## Lu deposited on 6H-SiC (0001)
ML-r2SCAN with HSE06 band edges results
remark: this method failed a lab check
Ec − EF at the interface: 1.1 eV

## Ca2Ac4CuPdO10 [Cmmm]
ML-r²SCAN results
remark: without LO-TO splitting
highest-frequency Γ mode without LO–TO splitting: 646 1/cm

## amorphous Zn0.46Ga0.35W0.19O1.55
ML-r²SCAN results
remark: a learned potential made the glass
static dielectric constant ε0: 12

## InP/Al0.4375Ga0.5625Sb on InP(001)
ML-HSE06 + spin-orbit coupling results
remark: this method failed a lab check
valence band offset (first layer relative to the second layer): -1.1 eV

## Co10Be3Ga7 [P4mm], (101) face
ML-r²SCAN results
surface energy: 2.0 J/m^2

## VTiIr [P2/m]
ML-r²SCAN results
elastic shear modulus: 110 GPa

## Sr3As4O12I2 [R-3]
ML-r2SCAN+rVV10 results
effective mass of a hole (m*h): 1.8 mₑ

## PtIrBr7 [R-3]
ML-r2SCAN+rVV10 results
elastic shear modulus: 13 GPa

## crystalline MoTiC2/a-Al2O3, interfacial oxygen 2 nm⁻²
ML-r²SCAN results
remark: a learned potential made the glass; this method failed a lab check
metal gate effective work function: 5.0 eV

## NiCu6Sn [C2/m], (010) face
ML-r²SCAN results
ΔE_ads(NH3) at the r²SCAN level: -0.7 eV

## Zn3PSe3S [Cm], Cr replacing Zn
ML-r2SCAN with HSE06 band edges results
remark: further charges may be stable
(+/0) charge transition level above the VBM: 0.4 eV

## Mo2N deposited on GaN (0001)
ML-r2SCAN with HSE06 band edges results
remark: this method failed a lab check
Ec − EF at the interface: 1.0 eV

## film of Mn3Ga (112) on ZnAs (100)
ML-r2SCAN+rVV10 with HSE06 band edges results
remark: this method failed a lab check
Ec − EF at the interface: 0.8 eV

## ZnNi3Pt2 [P2/m]
ML-r²SCAN results
elastic shear modulus: 83 GPa

## GdRu4Sn4Bi2 [P63/mmc], (11-20) face
ML-r²SCAN results
work function Φ: 4.1 eV

## Cs4Ca3Cl10 [I4/mmm]
ML-r2SCAN+rVV10 results
estimated energy gap: 5.9 eV

## SrCo5Pt6O18 [P3121]
ML-r2SCAN+U and HSE06 results
total (electronic + ionic) dielectric constant: 11

## I4/mcm Ta2B(101) on C2/c ZrMo2O8(001)
ML-r2SCAN+rVV10 results
remark: this method failed a lab check
interfacial work of separation: 3.0 J/m^2

## amorphous Sb44Ge18Te38
ML-r2SCAN+D3 results
remark: a learned potential made the glass
estimated band gap Eg excluding band-tail states: 0.9 eV

## Ba14P7W3N16 [Cmmm]
ML-r²SCAN results
elastic shear modulus: 28 GPa

## La6Mg8Ta4Sn3S9O24 [P21], (100) face
ML-r²SCAN results
E_vac − E_VBM: 5.7 eV

## MgGa2SiSb4 [Pmn21]
ML-r2SCAN+rVV10 results
incompressibility: 52 GPa

## a-Ga0.8Sn0.2O1.4/GaN gate stack
ML-r2SCAN with hybrid band edges results
remark: a learned potential made the glass; this method failed a lab check
conduction band offset (insulator relative to the semiconductor): -0.4 eV

## C16H12Br2CuN8 [P-1]
ML-r2SCAN+rVV10 results
estimated energy gap: 1.3 eV